# Surrogate-model predictions (not simulated directly)

At the ML-r2SCAN level, amorphous germanium boron silicon oxide (B/(Ge+B+Si) = 0.35, Si/(Ge+B+Si) = 0.19) (remark: a learned potential made the glass) shows a static relative permittivity ε<sub>r</sub> of 4.57.
At the ML-r2SCAN level, a-H-B-N-Fe (35 at.% B, 19 at.% N and 6 at.% Fe, balance H, 2.038 g/cm3) (remark: a learned potential made the glass) shows a static relative permittivity ε<sub>r</sub> of 7.18.
According to ML-r2SCAN, amorphous boron phosphorus lanthanum germanium oxide (P/(B+P+La+Ge) = 0.3, La/(B+P+La+Ge) = 0.17, Ge/(B+P+La+Ge) = 0.17) (remark: a learned potential made the glass) has a static relative permittivity ε<sub>r</sub> of 7.26.
According to ML-r2SCAN, amorphous titanium tungsten silicon hafnium oxide (W/(Ti+W+Si+Hf) = 0.18, Si/(Ti+W+Si+Hf) = 0.15, Hf/(Ti+W+Si+Hf) = 0.08) (remark: a learned potential made the glass) has a static relative permittivity ε<sub>r</sub> of 17.0.